Neural-network predictions

ML-DFT-r2SCAN predicts that ZrAl₃Ge₆Ir₂ (P-6) has a bulk modulus under hydrostatic loading of 126 GPa.
ML-DFT-r2SCAN predicts that Ti₈GeSi₇ (P-1) has a bulk modulus under hydrostatic loading of 152 GPa.
ML-DFT-r2SCAN gives Sr2CaRh4Cu3 (P-4m2) a bulk modulus under hydrostatic loading of 86 GPa.
ML-DFT-r2SCAN gives SnSc2Te2O10 (P-1) a bulk modulus under hydrostatic loading of 129 GPa.